Task: estimate the ML-RPBE result for the (0 1 0) Sc6Ru5Sn surface in Immm.
Answer: adsorption energy of C by RPBE 1.24 eV

Task: estimate the ML-RPBE result for the (2 1 0) Ba2PtO8 surface in Pa-3.
Answer: adsorption energy of CO by RPBE -0.92 eV